In place of calculations or measurements, all entries below give a machine-learned model's estimate of what the named method would yield. Some random noise has been added.

ML-HSE06 puts the pair binding energy (neutral charge states, negative if unbound) for hexagonal La2O3 containing an extra Cu atom between lattice sites and an extra F atom between lattice sites as nearest neighbours at 3.5 eV.
When the Mg/Si(110) heterointerface hosting interstitial Na (remark: an idealized interface) is treated with ML-r2SCAN, the interfacial dopant segregation energy is -1.1 eV.
The entry for Cu(111) on α-cristobalite-type SiO2(101) with O at a coverage of 0.62 ML trapped beneath the film (remark: not checked against measurements) records the ML-r2SCAN separation energy per unit area (after relaxation, impurity kept on the side that minimizes the energy) as 0.12 J/m².
In ML-HSE06, the neutral-pair binding energy (positive when the pair is more stable than its separate neutral parts) associated with a single As atom replacing S with Ga on the Mo sublattice as its nearest neighbour in bulk 2H-MoS2 is about 0.50 eV.
